Approximate values from a learned model for materials that may not exist (not calculations):

1. GaLu5S9 (P-1, #2), Lu-site Zr: ML-r2SCAN with HSE06 band edges (remark: further charges may be stable) (+1/0) thermodynamic transition level above the valence band edge 2.2 eV
2. NiTe2–PbI2 monolayer interface: ML-r2SCAN+rVV10 with HSE06 band edges (remark: this method failed a lab check) Schottky barrier height for electrons 0.4 eV